# Surrogate-model predictions for real and hypothetical materials (not first-principles results)

crystal, symmetry, system, method, remark, result
"PbTiO₃/AgTaO₃ heterojunction, strained to NaTaO₃ (001)", -, -, an ML model of a dielectric-dependent hybrid with spin–orbit coupling, this method failed a lab check, valence band offset (PbTiO₃ relative to AgTaO₃) 0.54 eV
"InGaAs (In content 6.25%)/InAlAs (In content 37.5%) heterojunction, strained to InP (001)", -, -, ML-HSE06 with spin–orbit coupling, this method failed a lab check, valence band offset (In₀.₀₆₂₅Ga₀.₉₃₇₅As relative to In₀.₃₇₅Al₀.₆₂₅As) 0.45 eV
zinc titanium oxide Zn₂TiO₄, C2/m, -, ML-r²SCAN, -, ε_elec from r2SCAN 4.77
scandium oxide Sc₂O₃, Pbcn, (211) surface, ML-r²SCAN, -, E_surf 1.51 J/m^2
Ti₇In₂Sn₁₄Se₄₃S, P2₁, -, ML-r²SCAN, -, hole effective mass mh* 2.86 m_0
amorphous SiO2/HfO2 with an oxide layer of Nd, -, -, ML-r²SCAN, a learned potential made the glass; this method failed a lab check; the HfO2 is largely crystalline, Vt shift -0.574 V
gallium aluminum nitride GaAl₂N₃, Cc, carbon-on-nitrogen substitution, ML-HSE, further charges may be stable, acceptor ionization energy (0/1-) 1.54 eV
intermetallic Y₂Pd₃ZnAl₄, P-4m2, -, ML-r²SCAN, -, elastic shear modulus 23.9 GPa
barium cobalt platinum oxide Ba₃CoPtO₆, R-3c, -, ML-r2SCAN+U and HSE06, -, high-frequency dielectric constant 4.40
"InAlAs (In content 62.5%)/MgSe heterojunction, strained to InP (001)", -, -, ML-HSE06 with spin–orbit coupling, this method failed a lab check, conduction band offset (MgSe relative to In₀.₆₂₅Al₀.₃₇₅As) 0.62 eV
yttrium platinum telluride Y₂Pt₂Te, P4/mbm, -, ML-r2SCAN+rVV10, -, predicted band-gap energy 0.00 eV
amorphous Si14Sb4Te82, -, -, ML-r2SCAN+D3, a learned potential made the glass, predicted electronic band gap ignoring tail states 1.01 eV